Calculated results with some random noise added

crystal & space group & case & method & remark & result \\
\hline
4H-SiC & - & Ga_Si-Mg_Si pair & approximate HSE06 & - & binding energy for all-neutral constituents 0.63 eV \\
monoclinic HfO2 & P21/c & W_Hf substitution next to a V_Hf vacancy & approximate HSE06 & W_Hf–v_Hf(-4) may not be converged; W_Hf–v_Hf can rearrange into a lower defect & thermodynamic -3/-4 level above the valence band 4.4 eV \\